Surrogate-model predictions

| Compound | Theory | Remark | Result |
|---|---|---|---|
| MnPt(001)/CuAlSe₂(110) interface | ML-estimated r²SCAN+rVV10 | this method failed a lab check: work of separation | ideal work of separation (W_sep) 1.66 J/m2 |
| SrF₂(111) with a Tl(0001) overlayer | ML-estimated r²SCAN+rVV10 | this method failed a lab check: a work of adhesion's change between two substrates | separation work 0.3 J/m2 |
| HfMo₂(100)/ZrSi₂(010) interface | ML-estimated r²SCAN+rVV10 | - | ideal work of separation (W_sep) 5.17 J/m2 |
| TmIn₃(110)/TlCl(110) interface | ML-estimated r²SCAN+rVV10 | this method failed a lab check: work of separation | ideal work of separation (W_sep) 0.95 J/m2 |